Values estimated by a neural network for possibly hypothetical materials (not first-principles results).

Ru in Au at 800 K by ML-DFT (r2SCAN) → ΔG<sub>seg</sub> at grain boundaries -0.11 eV
AuCuSc<sub>2</sub>Te<sub>4</sub> [P3m1, trigonal] by ML-hybrid DFT (HSE06) → formation energy -0.95 eV/atom
SrHfO3/BaTi0.25Ge0.75O3 on PbHfO3(001) by an ML model of a dielectric-dependent hybrid with spin–orbit coupling (remark: this method failed a lab check) → valence band offset ΔE<sub>v</sub> (positive if lower in BaTi<sub>0.25</sub>Ge<sub>0.75</sub>O<sub>3</sub>) -0.73 eV
HgGa<sub>4</sub>Sb<sub>4</sub>Se [P-1, triclinic] by ML-r2SCAN+rVV10 → formation energy -0.21 eV/atom
Sr<sub>2</sub>CaZrPt [P4/mmm, tetragonal] by ML-DFT (r2SCAN) → predicted band gap E<sub>g</sub> 0.00 eV
amorphous Si91Ti5Ta4 oxide by ML-DFT (r2SCAN) (remark: a learned potential made the glass) → formation energy E<sub>f</sub> -2.93 eV/atom
Ag<sub>3</sub>PS<sub>4</sub> [Pmn2<sub>1</sub>, orthorhombic] by ML-DFT (r2SCAN) (remark: without LO-TO splitting) → top zone-centre optical mode 527 cm⁻¹
SrNbSi<sub>4</sub>IrO<sub>13</sub> [P-1, triclinic], pair of Ir_Nb and Nb_Ir antisite defects, charge: 0 by ML-DFT (r2SCAN) → defect formation energy E<sub>form</sub> of a closely spaced antisite pair 0.30 eV
C24H22RhSe4O2 [P-1] by ML-r2SCAN+rVV10 → conduction-band effective mass 7.3 m₀
amorphous Ge<sub>16</sub>Se<sub>34</sub>Te<sub>50</sub> by ML-r2SCAN+rVV10 (remark: a learned potential made the glass) → mass density 5.02 g/cm^3
Ag<sub>2</sub>Mg<sub>3</sub>(P<sub>2</sub>O<sub>7</sub>)<sub>2</sub> [P-1, triclinic] by ML-r2SCAN+U (remark: without LO-TO splitting) → top zone-centre optical mode 1193 cm⁻¹
amorphous Ta<sub>0.42</sub>Al<sub>0.3</sub>Si<sub>0.28</sub>O<sub>2.06</sub> by ML-DFT (r2SCAN) (remark: a learned potential made the glass) → predicted band gap including tail states 3.74 eV